Estimated by a model fitted to DFT

Task: estimate the ML-estimated r2SCAN+rVV10 result for MoP₂(111) [Cmc2₁]/Cs(111) [Im-3m].
Answer: ideal work of separation 0.86 J/m2

Task: estimate the ML-estimated r2SCAN+rVV10 result for HoMg(100) [Pm-3m]/CuRhO₂(01-12) [R-3m] (remark: this method failed a lab check: work of separation).
Answer: ideal work of separation 3.84 J/m2

Q: What does ML-estimated r2SCAN+rVV10 give for the Sc(0001)–rutile-structured SnO₂(100) interface (remark: this method failed a lab check: a work of adhesion's change between two substrates)?
A: The ideal work of separation is 6.07 J/m2.

Q: What does ML-estimated r2SCAN+rVV10 give for Ga₂Te₅(100) [I4/m]/ZnSe(111)B [F-43m]?
A: The ideal work of separation is 0.53 J/m2.

Q: What does ML-estimated r2SCAN+rVV10 give for Fm-3m Ca(100) on P213 CoSi(100)?
A: The ideal work of separation is 2.24 J/m2.

Task: estimate the ML-estimated r2SCAN+rVV10 result for ZrH₂(101) [I4/mmm]/Se(10-10) [P3₁21] (remark: this method failed a lab check: work of separation).
Answer: ideal work of separation 1.65 J/m2

Q: What does ML-estimated r2SCAN+rVV10 give for Pnma Ca3SiO(110) on P2/c ZnWO4(110)?
A: The ideal work of separation is 1.8 J/m2.

Q: What does ML-estimated r2SCAN+rVV10 give for HfSi₂(010) [Cmcm]/CrN(100) [Fm-3m] (remark: this method failed a lab check: work of separation)?
A: The ideal work of separation is 2.18 J/m2.

Task: estimate the ML-estimated r2SCAN+rVV10 result for P3121 Se(10-10) on I-42d ZnSnP2(110).
Answer: ideal work of separation 0.4 J/m2

Q: What does ML-estimated r2SCAN+rVV10 give for Be(0001) [P6₃/mmc]/Mg₂Ge(110) [Fm-3m] (remark: this method failed a lab check: work of separation)?
A: The ideal work of separation is 1.6 J/m2.

Q: What does ML-estimated r2SCAN+rVV10 give for Fd-3m C(100) on R-3 BaSnF6(01-12)?
A: The ideal work of separation is 0.36 J/m2.

Q: What does ML-estimated r2SCAN+rVV10 give for C2/c LiTa3O8(110) on P4/nmm SnO(001)?
A: The ideal work of separation is 0.28 J/m2.